# Predictions of a model fitted to DFT for real and hypothetical materials (not calculations)

compound & theory & remark & n-SBH [eV] \\
\hline
cobalt(0001)–platinum diselenide monolayer interface & ML-r2SCAN+rVV10 with HSE06 band edges & this method failed a lab check & 1.1 \\
monolayer PdS2 on TiC(100) & ML-r2SCAN+rVV10 with HSE06 band edges & this method failed a lab check & 0.6 \\
zirconium silicon selenide–molybdenum ditelluride monolayer interface & ML-r2SCAN+rVV10 with HSE06 band edges & this method failed a lab check & 1.2 \\
nickel disilicide (111)–arsenene monolayer interface & ML-r2SCAN+rVV10 with HSE06 band edges & this method failed a lab check & 0.8 \\
monolayer ZrS3 on Au(110) & ML-r2SCAN+rVV10 with HSE06 band edges & this method failed a lab check & 0.1 \\
monolayer α-In2Se3 (octahedral In down) on Ag(100) & ML-r2SCAN+rVV10 with HSE06 band edges & this method failed a lab check & -0.5 \\
CuZn(110)–bismuth oxybromide monolayer interface & ML-r2SCAN+rVV10 with HSE06 band edges & this method failed a lab check & -0.2 \\
silver(110)–tin diselenide monolayer interface & ML-r2SCAN+rVV10 with HSE06 band edges & this method failed a lab check & 0.0 \\
monolayer phosphorene on TaS2 & ML-r2SCAN+rVV10 with HSE06 band edges & this method failed a lab check & 1.4 \\
zirconium silicon selenide–zirconium disulfide monolayer interface & ML-r2SCAN+rVV10 with HSE06 band edges & this method failed a lab check & 0.3 \\
HfSiS–germanium monosulfide monolayer interface & ML-r2SCAN+rVV10 with HSE06 band edges & this method failed a lab check & 1.5 \\
PdBi$_{2}$–germanium selenide monolayer interface & ML-r2SCAN+rVV10 with HSE06 band edges & this method failed a lab check & 0.7 \\